Predictions of a model fitted to DFT:

orthorhombic SrSnTeO (C222, No. 21) by ML-r2SCAN+rVV10 shifted to the HSE06 gap -> efficiency of an ideal solar cell 0.5 μm thick by direct absorption 22.5 %
CaNiO3 (P-1) by ML-r2SCAN+U shifted to the HSE06 gap -> efficiency of an ideal solar cell 0.5 μm thick by direct absorption 6.9 %
trigonal Cs2NiSbO5 (P-3, No. 147) by ML-r2SCAN+U shifted to the HSE06 gap -> efficiency of an ideal solar cell 0.5 μm thick by direct absorption 5.8 %
monoclinic YBiBr6 (C2, No. 5) by ML-r2SCAN+rVV10 shifted to the HSE06 gap -> efficiency of an ideal solar cell 0.5 μm thick by direct absorption 0.0 %
triclinic Fr2PuI6 (P1, No. 1) by ML-r2SCAN+U+rVV10 shifted to the HSE06 gap -> efficiency of an ideal solar cell 0.5 μm thick by direct absorption 26.5 %
monoclinic AcLaSeF4 (P21, No. 4) by ML-r2SCAN shifted to the HSE06 gap -> efficiency of an ideal solar cell 0.5 μm thick by direct absorption 0.0 %
triclinic Pr2Ge2O7 (P-1, No. 2) by ML-r2SCAN shifted to the HSE06 gap -> efficiency of an ideal solar cell 0.5 μm thick by direct absorption 0.0 %
monoclinic Fr2Li4Zn2O5 (C2/m, No. 12) by ML-r2SCAN shifted to the HSE06 gap -> efficiency of an ideal solar cell 0.5 μm thick by direct absorption 0.2 %
Al(C2N3)(CN2) (Pmma) by ML-r2SCAN+rVV10 shifted to the HSE06 gap -> efficiency of an ideal solar cell 0.5 μm thick by direct absorption 0.1 %
orthorhombic AsO2 (Pbca, No. 61) by ML-r2SCAN+U shifted to the HSE06 gap -> efficiency of an ideal solar cell 0.5 μm thick by direct absorption 0.1 %
monoclinic Co3BiO8 (C2/m, No. 12) by ML-r2SCAN+U shifted to the HSE06 gap -> efficiency of an ideal solar cell 0.5 μm thick by direct absorption 10.8 %
TmHf3O3N3 (P-1) by ML-r2SCAN+U shifted to the HSE06 gap -> efficiency of an ideal solar cell 0.5 μm thick by direct absorption 0.3 %
monoclinic CaTl2CdSe3 (P21, No. 4) by ML-r2SCAN+rVV10 shifted to the HSE06 gap -> efficiency of an ideal solar cell 0.5 μm thick by direct absorption 13.7 %
monoclinic Y(SH)S (P21/m, No. 11) by ML-r2SCAN shifted to the HSE06 gap -> efficiency of an ideal solar cell 0.5 μm thick by direct absorption 1.0 %
rhombohedral LiCaB9O15 (R3c, No. 161) by ML-r2SCAN shifted to the HSE06 gap -> efficiency of an ideal solar cell 0.5 μm thick by direct absorption 0.0 %
triclinic C26H16ZnZr4O4 (P-1, No. 2) by ML-r2SCAN+rVV10 shifted to the HSE06 gap -> efficiency of an ideal solar cell 0.5 μm thick by direct absorption 3.5 %